Source of all values: a machine-learned model estimating the named method's output, not calculations or measurements. Some random noise has been added.

ML-estimated r2SCAN puts the segregation energy (negative when the best interface site is more stable than a site inside the semiconductor) for an interstitial Ta atom in the interfacial region of amorphous Hf0.9Si0.1O1.45N0.36/SiGe(001) (remark: an idealized interface; a learned potential made the glass) at -3.2 eV.
Result for the Pt_i defect at the plane of contact between Sb and Ge(001) (remark: an idealized interface), ML-estimated r2SCAN level, interface segregation energy: -2.0 eV.
In this work, the neutral-state binding energy for H occupying one Si site in the first coordination shell of N at a site normally held by Si in SiGe at the ML-estimated HSE06 level is 1.5 eV.
For the dopant-decorated vacancy C2BeV in Si (Fd-3m), the total binding energy (fully separated minus clustered, neutral charge states throughout) at the ML-estimated HSE06 level of theory is 2.0 eV.
For the TiN(001)/BaO-ended BaTiO3(001) (cubic perovskite structure) interface after the addition of 8.8 atoms/nm² of H (remark: not checked against measurements), we find the ML-estimated r2SCAN impurity-modified work of separation to be 0.0 J/m2.
